Surrogate-model predictions

ML-estimated hybrid DFT (HSE06) predicts that F on O's site next to Li on Si's site in α-quartz SiO2 (space group P3221) has a binding energy Eb for (F_O–Li_Si)⁻¹ formed from F_O⁺¹ + Li_Si⁻² (energy released on pairing) of 4.38 eV.

surrogate hybrid DFT (HSE06) gives a defect pair of a Li interstitial defect and a Cu interstitial defect in ZnSe a binding energy Eb for (Cuᵢ–Liᵢ)⁺² formed from Cuᵢ⁺¹ + Liᵢ⁺¹ (energy released on pairing) of -0.21 eV.

estimated hybrid DFT (HSE06) predicts that a defect pair of a Cu interstitial defect and a Mg atom occupying a Zr lattice site in ordered Hf₀.₅Zr₀.₅O₂ (space group Pc) (alloy in an ordered configuration) has a binding energy Eb for Fermi level in the middle of the gap (energy released on pairing) of 1.05 eV.

surrogate hybrid DFT (HSE06) predicts that a defect pair of a Sc atom occupying a W lattice site and a Cu atom occupying a W lattice site in 2H-WSe₂ has a binding energy Eb for (Cu_W–Sc_W)⁰ formed from Cu_W⁰ + Sc_W⁰ (energy released on pairing) of 1.01 eV.

estimated hybrid DFT (HSE06) predicts that a defect pair of a Cu interstitial defect and a Sb substitutional in Si has a binding energy Eb for (Sb_Si–Cuᵢ)⁺² formed from Sb_Si⁺¹ + Cuᵢ⁺¹ (energy released on pairing) of -0.4 eV.

ML-predicted hybrid DFT (HSE06) gives a defect pair of a Fe atom occupying a Ga lattice site and a F atom occupying an O lattice site in InGaZnO₄ (space group P2/m) (alloy in an ordered configuration) a binding energy Eb for (F_O–Fe_Ga)⁰ formed from F_O⁺¹ + Fe_Ga⁻¹ (energy released on pairing) of 0.7 eV.

ML-predicted hybrid DFT (HSE06) predicts that a defect pair of a Na atom occupying an In lattice site and a Ge atom occupying an In lattice site in InP has a binding energy Eb for (Ge_In–Na_In)⁻¹ formed from Ge_In⁺¹ + Na_In⁻² (energy released on pairing) of 0.68 eV.

ML-hybrid DFT (HSE06) gives a defect pair of a Cl atom occupying an O lattice site and an As atom occupying an O lattice site in θ-Al₂O₃ a binding energy Eb for (As_O–Cl_O)⁰ formed from As_O⁻¹ + Cl_O⁺¹ (energy released on pairing) of 0.86 eV.

surrogate hybrid DFT (HSE06) predicts that a defect pair of an O atom occupying a S lattice site and a Be atom occupying a W lattice site in 2H-WS₂ has a binding energy Eb for (Be_W–O_S)⁰ formed from Be_W⁰ + O_S⁰ (energy released on pairing) of 0.38 eV.

estimated hybrid DFT (HSE06) predicts that a defect pair of a Na atom occupying a Zn lattice site and a B atom occupying a Zn lattice site in ZnO has a binding energy Eb for (B_Zn–Na_Zn)⁰ formed from B_Zn⁺¹ + Na_Zn⁻¹ (energy released on pairing) of 0.79 eV.

ML-hybrid DFT (HSE06) gives Mg on C's site next to interstitial Ni in 3C-SiC (space group F-43m) a binding energy Eb for (Mg_C–Niᵢ)⁺² formed from Mg_C⁺¹ + Niᵢ⁺¹ (energy released on pairing) of 1.26 eV.

surrogate hybrid DFT (HSE06) predicts that a defect pair of a P atom occupying an O lattice site and a Be atom occupying a Ga lattice site in β-Ga₂O₃ (space group C2/m) has a binding energy Eb for (Be_Ga–P_O)⁺² formed from Be_Ga⁻¹ + P_O⁺³ (energy released on pairing) of 2.17 eV.

ML-hybrid DFT (HSE06) predicts that a defect pair of an In atom occupying a Zr lattice site and a Ge atom occupying a Zr lattice site in monoclinic ZrO₂ has a binding energy Eb for (Ge_Zr–In_Zr)⁻¹ formed from Ge_Zr⁰ + In_Zr⁻¹ (energy released on pairing) of 0.2 eV.

ML-hybrid DFT (HSE06) predicts that a defect pair of a Be interstitial defect and a Si atom occupying a B lattice site in cubic BN has a binding energy Eb for (Si_B–Beᵢ)⁺¹ formed from Si_B⁺¹ + Beᵢ⁰ (energy released on pairing) of 0.9 eV.

estimated hybrid DFT (HSE06) gives a defect pair of a Nb atom occupying a Si lattice site and a Mg atom occupying a Si lattice site in beta-Si₃N₄ a binding energy Eb for (Mg_Si–Nb_Si)⁰ formed from Mg_Si⁻¹ + Nb_Si⁺¹ (energy released on pairing) of 0.93 eV.

surrogate hybrid DFT (HSE06) gives Sn on Ge's site next to interstitial Co in zinc-blende SiGe (space group F-43m) (an ordered alloy) a binding energy Eb for (Sn_Ge–Coᵢ)⁰ formed from Sn_Ge⁰ + Coᵢ⁰ (energy released on pairing) of 0.04 eV.

ML-predicted hybrid DFT (HSE06) predicts that a defect pair of a Fe interstitial defect and a vacancy on the Hf sublattice in ferroelectric orthorhombic HfO₂ has a binding energy Eb for Fermi level at the host's own trapped hole's level (energy released on pairing) of 1.84 eV.

estimated hybrid DFT (HSE06) gives a defect pair of a Sc atom occupying a Ce lattice site and a Li atom occupying a Ce lattice site in ceria (CeO₂) (space group Fm3̄m) a binding energy Eb for (Li_Ce–Sc_Ce)⁻² formed from Li_Ce⁻¹ + Sc_Ce⁻¹ (energy released on pairing) of 0.56 eV.

surrogate hybrid DFT (HSE06) gives Hf on Ga's site next to Si on In's site in CuAu-I ordered InGaAs2 (space group P-4m2) (an ordered alloy) a binding energy Eb for neutral pair from neutral constituents (energy released on pairing) of -0.23 eV.

ML-predicted hybrid DFT (HSE06) gives a defect pair of a Mn interstitial defect and a Be atom occupying a Ge lattice site in α-quartz GeO₂ a binding energy Eb for (Be_Ge–Mnᵢ)⁺² formed from Be_Ge⁰ + Mnᵢ⁺² (energy released on pairing) of 1.85 eV.

ML-predicted hybrid DFT (HSE06) gives a defect pair of a Fe interstitial defect and a Ta atom occupying a Ga lattice site in GaAs a binding energy Eb for (Ta_Ga–Feᵢ)⁺¹ formed from Ta_Ga⁺¹ + Feᵢ⁰ (energy released on pairing) of 0.29 eV.

ML-estimated hybrid DFT (HSE06) gives a defect pair of a W atom occupying an Al lattice site and a Cl atom occupying a N lattice site in AlN a binding energy Eb for neutral pair from neutral constituents (energy released on pairing) of 2.72 eV.

ML-hybrid DFT (HSE06) predicts that a defect pair of a Li atom occupying a Si lattice site and an Ag atom occupying a Si lattice site in Si₂N₂O (space group Cmc2₁) has a binding energy Eb for (Ag_Si–Li_Si)⁻⁵ formed from Ag_Si⁻² + Li_Si⁻³ (energy released on pairing) of -1.85 eV.

ML-hybrid DFT (HSE06) gives a defect pair of a Sn atom occupying a Ti lattice site and a Be atom occupying a Sr lattice site in antiferrodistortive SrTiO₃ a binding energy Eb for (Be_Sr–Sn_Ti)⁰ formed from Be_Sr⁰ + Sn_Ti⁰ (energy released on pairing) of 0.02 eV.